## MnIr2B2 (P-3m1)
ML-r2SCAN meta-GGA results
cohesive energy: 6.24 eV/atom

## SnHf2S6 (C2)
ML-r2SCAN meta-GGA results
Debye temperature of the mean phonon frequency: 396 K

## ErPO4 (I4_122)
ML-r2SCAN+U and HSE06 results
reflectance below the gap: 0.0673

## BaLaPd8B2 (Pmm2)
ML-r2SCAN meta-GGA results
elastic constant (C44): 35.3 GPa